{"compound": "Ta3N5(011) with a Ce(111) overlayer", "method": "ML-r2SCAN+rVV10", "remark": "this method failed a lab check", "work of separation [J/m²]": 2.55}
{"compound": "LiNbO3(11−20) with an Ag(111) overlayer", "method": "ML-r2SCAN+rVV10", "remark": "this method failed a lab check", "work of separation [J/m²]": 0.61}
{"compound": "Ag(111) on CaTiO3(100) (orthorhombic perovskite structure)", "method": "ML-r2SCAN+rVV10", "remark": "this method failed a lab check", "work of separation [J/m²]": 0.71}
{"compound": "Co-terminated CoSi(111) with an Ag(001) overlayer", "method": "ML-r2SCAN+rVV10", "remark": "this method failed a lab check", "work of separation [J/m²]": 2.27}
{"compound": "rutile-type TiO2(110) with a Pt(111) overlayer", "method": "ML-r2SCAN+rVV10", "remark": "this method failed a lab check", "work of separation [J/m²]": 0.93}
{"compound": "Pt(001) on NbB(010) (CrB structure)", "method": "ML-r2SCAN+rVV10", "remark": "this method failed a lab check", "work of separation [J/m²]": 5.48}
{"compound": "PbWO4(001) with a Pb(111) overlayer", "method": "ML-r2SCAN+rVV10", "remark": "this method failed a lab check", "work of separation [J/m²]": 0.35}
{"compound": "Sn-terminated Zr2SnC(0001) with a Pd(001) overlayer", "method": "ML-r2SCAN+rVV10", "remark": "this method failed a lab check", "work of separation [J/m²]": 3.98}
{"compound": "Mo-terminated Mo3Si(001) with an Ir(001) overlayer", "method": "ML-r2SCAN+rVV10", "remark": "this method failed a lab check", "work of separation [J/m²]": 5.29}
{"compound": "Tl(0001) on MoO2(−101) (tugarinovite structure)", "method": "ML-r2SCAN+rVV10", "remark": "this method failed a lab check", "work of separation [J/m²]": 0.63}
{"compound": "RuAl(110) on IrSi(011) (MnP structure)", "method": "ML-r2SCAN+rVV10", "remark": "this method failed a lab check", "work of separation [J/m²]": 3.78}
{"compound": "Ta-terminated tungsten carbide-type TaN(10−12) with a Rh(001) overlayer", "method": "ML-r2SCAN+rVV10", "remark": "this method failed a lab check", "work of separation [J/m²]": 5.46}